Learned estimates of DFT results (not simulated directly)

crystal; space group; case; method; E_vac − E_VBM [eV]
pyrite-type cobalt phosphosulfide; -; (100) slab; ML-r2SCAN; 5.40
Gd9BiO15; P-1; (10-1) surface; ML-r2SCAN; 4.77
triclinic C₁₈H₁₆O₄; P-1, triclinic; (001) slab; ML-r2SCAN+rVV10; 5.28
rhombohedral ZrV(PO₄)₃; R-3, rhombohedral; (0001) slab; ML-r2SCAN; 8.46
triclinic CaVS₃Br; P1, triclinic; (010) slab; ML-r2SCAN+rVV10; 6.72
BiTaF8; Pnma; (101) surface; ML-r2SCAN+rVV10; 9.48
cubic CsHf₂V₃O₁₂; P2₁3, cubic; (210) slab; ML-r2SCAN; 6.83
K4HgZnS2; R-3m; (0001) surface; ML-r2SCAN+rVV10; 3.06
tetragonal Be₄Ni₂Se₅S; P-4m2, tetragonal; (116) slab; ML-r2SCAN; 5.65
Tl14Zn23SiS32; Pn-3; (111) surface; ML-r2SCAN; 5.21
cubic NaSrHfSbO₆; F-43m, cubic; (110) slab; ML-r2SCAN; 6.38
rhombohedral KBS₂ (potassium metathioborate); R-3c, rhombohedral; (0001) slab; ML-r2SCAN; 5.04
Ra3NiTa2O9; P-3m1; (01-11) surface; ML-r2SCAN; 4.53
orthorhombic BaHf₂BeCu₄S₈; I222, orthorhombic; (100) slab; ML-r2SCAN; 5.24
hexagonal Sr₃SnO; P6₃/mmc, hexagonal; (11-21) slab; ML-r2SCAN; 2.34
monoclinic OsSbSe; P2₁/c, monoclinic; (100) slab; ML-r2SCAN+rVV10; 4.99
tetragonal Sr₂AgScO₄; P4/mmm, tetragonal; (111) slab; ML-r2SCAN; 4.04
tetragonal Sn₅STe₄; I4mm, tetragonal; (110) slab; ML-r2SCAN+rVV10; 4.41
NaAsF6; R-3; (11-20) surface; ML-r2SCAN+rVV10; 10.24
tetragonal Ba₅VSbN₄; P4/nmm, tetragonal; (102) slab; ML-r2SCAN+rVV10; 1.95
Lu3Se3S5Br4; C2/c; (130) surface; ML-r2SCAN+rVV10; 5.96
monoclinic RbNaZnBr₄; P2₁/m, monoclinic; (012) slab; ML-r2SCAN+rVV10; 6.61
monoclinic LaGeTe₃; P2₁/c, monoclinic; (100) slab; ML-r2SCAN+rVV10; 5.01
orthorhombic Hf₂O(PO₄)₂ (hafnium oxide phosphate); Cmce, orthorhombic; (100) slab; ML-r2SCAN; 7.82